| Compound | Theory | Interfacial energy γ [J/m^2] |
|---|---|---|
| O-terminated diamond(111)/ErSb interface | ML-r²SCAN | -5.30 |
| ZnS(001)/TaPt3 interface | ML-r²SCAN | 1.53 |
| ZnO(0001)/PtBi interface | ML-r²SCAN | 1.07 |
| H-terminated diamond(100)/PdPb2 interface | ML-r²SCAN | 0.66 |
| In2AsP(001)/ScCo interface | ML-r²SCAN | -0.41 |
| 4H-SiC(0001)/Cr3Si interface | ML-r²SCAN | 2.72 |
| Ga2AsP(001)/V2B3 interface | ML-r²SCAN | 1.87 |
| CoGa3 on GaP(110) | ML-r²SCAN | 0.99 |
| AlGaN2(0001)/AuPb2 interface | ML-r²SCAN | 1.46 |
| Hf2Ga on InAs(001) | ML-r²SCAN | -0.04 |
| AuGa2 on Si(110) | ML-r²SCAN | 0.79 |
| 4H-SiC(0001)/V3Pt interface | ML-r²SCAN | 1.76 |
| TiPt8 on Si(111) | ML-r²SCAN | -1.77 |
| β-Ga2O3(100)/TiSi2 interface | ML-r²SCAN | -1.35 |
| AlGaAs2(001)/Be5Au interface | ML-r²SCAN | 0.99 |
| Si(110)/RhSn interface, with segregated H | ML-r²SCAN | 0.23 |
| β-Ga2O3(100)/Pt7Cu interface | ML-r²SCAN | 2.03 |
| GaN(10-10)/Ti5Sn3 interface | ML-r²SCAN | 0.05 |
| BeTe(001)/Ti5Te4 interface | ML-r²SCAN | 0.33 |
| InGaAs2(001)/ZrPd3 interface | ML-r²SCAN | 1.00 |
| CdZnTe2(110)/LaIr2 interface | ML-r²SCAN | 0.10 |
| Hf2Si on BP(001) | ML-r²SCAN | 1.24 |
| InAlAs2(001)/Ir interface | ML-r²SCAN | 0.85 |
| GaAs(100)/AuCu3 interface | ML-r²SCAN | 0.96 |